ML estimates

With ML-r2SCAN meta-GGA, we obtain for Ba2 Ge1 O4(01-12) (R-3) a surface formation energy of 0.71 J/m².
With ML-r2SCAN meta-GGA, we obtain for strontium scandium iron silicide (SrScFeSi2) (R3m) a ρ(300 K) of 74 μΩ·cm.
With ML-r2SCAN meta-GGA, we obtain for intermetallic Mg3Ti5In8Rh2 (Pmm2) an E_form of -0.34 eV atom⁻¹.
Calculations on Ca3 H1 N3 Si1 (C2/c) with ML-r2SCAN meta-GGA yield an average electron effective mass of 1.47 m₀.
With ML-r²SCAN+rVV10 with HSE06 band edges, we obtain for α-Ta(100) on top of γ-Sr2GeSe4(010) (remark: this method failed a lab check) an Ec − EF at the interface of 0.49 eV.
With ML-r²SCAN+rVV10 with HSE06 band edges, we obtain for Cu(111) on Sr-ended SrZrO3(010) (orthorhombic perovskite structure) an Ec − EF at the interface of 2.11 eV.
Calculations on diffusion of interstitial copper in barium yttrium copper telluride (BaYCuTe3) (Cmcm) (ion charge: 1, path: the easiest) with ML-r²SCAN+rVV10 on a learned potential's paths yield an Em of 0.73 eV.
Calculations on the diamond-structured C(001)–Nb(110) interface with ML-r²SCAN+rVV10 with HSE06 band edges yield an Ec − EF at the interface of 4.18 eV.
Calculations on a (041)-oriented surface of iron cobalt sulfide (Fe2CoS3) (Cmmm) with ML-r2SCAN meta-GGA yield a surface formation energy of 0.47 J/m².
Calculations on C9H11BrW2O4 (P21) with ML-r²SCAN+rVV10 yield an effective mass of a hole (m*h) of 12.8 m₀.
Calculations on Ge5 P3 Sr1 (Cmcm) with ML-r2SCAN meta-GGA yield an estimated band-gap energy of 0.00 eV.
With ML-HSE06 hybrid DFT, we obtain for O44 Sn2 Sr3 Tm6 Zn14 (P-1) (remark: 4f levels left out) an estimated band-gap energy of 3.94 eV.